Values estimated by a neural network for materials that may not exist.

compound & method & remark & effective work function [eV] \\
\hline
VZn/a-ZrO2 stack, with 7 interfacial O atoms per nm² & ML-r2SCAN meta-GGA & a learned potential made the glass; this method failed a lab check & 4.28 \\
Sb3Sr/a-HfO2 stack & ML-r2SCAN meta-GGA & a learned potential made the glass; this method failed a lab check & 3.66 \\